| Crystal | Theory | Remark | Result |
|---|---|---|---|
| Ibam SiSe$_{2}$ (110) grown on R-3m Ba$_{3}$Nb$_{2}$O$_{8}$ (01-12) | ML-r2SCAN+rVV10 with HSE06 band edges | - | barrier height for holes going from SiSe$_{2}$ to Ba$_{3}$Nb$_{2}$O$_{8}$ 0.83 eV |
| P2$_{1}$/m PbTi$_{3}$O$_{7}$ (001) grown on Fm-3m BaF$_{2}$ (111) | ML-r2SCAN+rVV10 with HSE06 band edges | - | barrier height for holes going from PbTi$_{3}$O$_{7}$ to BaF$_{2}$ 3.21 eV |
| Pnma ThS2(100) on I-42m Ag2BaGeS4(100) | ML-r2SCAN+rVV10 with HSE06 band edges | - | barrier height for holes going from ThS$_{2}$ to Ag$_{2}$BaGeS$_{4}$ -1.01 eV |
| Pnma LaLuO$_{3}$ (001) grown on Fm-3m ZrO$_{2}$ (111) | ML-r2SCAN+rVV10 with HSE06 band edges | - | barrier height for holes going from LaLuO$_{3}$ to ZrO$_{2}$ 0.19 eV |
| P4/nmm NdOCl(001) on P-3m1 CaMg2N2(0001) | ML-r2SCAN+rVV10 with HSE06 band edges | 4f levels left out | barrier height for holes going from NdOCl to CaMg$_{2}$N$_{2}$ -4.64 eV |
| P4/nmm ThOS(001) on F-43m ZnSe(100), fit 2 | ML-r2SCAN+rVV10 with HSE06 band edges | - | barrier height for holes going from ThOS to ZnSe -1.28 eV |
| I4/mmm SrO$_{2}$ (001) grown on P2$_{1}$/m ZrS$_{3}$ (001) | ML-r2SCAN+rVV10 with HSE06 band edges | - | barrier height for holes going from SrO$_{2}$ to ZrS$_{3}$ 0.54 eV |
| Fm-3m SrO(100) on 6H SiC(10-10) | ML-r2SCAN+rVV10 with HSE06 band edges | - | barrier height for holes going from SrO to SiC -1.78 eV |
| Cmc2$_{1}$ Sr$_{2}$Nb$_{2}$O$_{7}$ (010) grown on I4mm BaSrTi$_{2}$O$_{6}$ (110) [perovskite (100)] | ML-r2SCAN+rVV10 with HSE06 band edges | - | barrier height for holes going from Sr$_{2}$Nb$_{2}$O$_{7}$ to BaSrTi$_{2}$O$_{6}$ -1.02 eV |
| Pm-3m CsPbBr$_{3}$ (100) grown on Pa-3 MgSe$_{2}$ (100) | ML-r2SCAN+rVV10 with HSE06 band edges | - | barrier height for holes going from CsPbBr$_{3}$ to MgSe$_{2}$ 0.53 eV |
| R-3m RbHoO2(10-14) on P63/mmc MoS2(0001) | ML-r2SCAN+rVV10 with HSE06 band edges | 4f levels left out | barrier height for holes going from RbHoO$_{2}$ to MoS$_{2}$ 0.12 eV |
| P-3m1 SnSe$_{2}$ (0001) grown on P2$_{1}$/c TaON (100) | ML-r2SCAN+rVV10 with HSE06 band edges | - | barrier height for holes going from SnSe$_{2}$ to TaON 1.16 eV |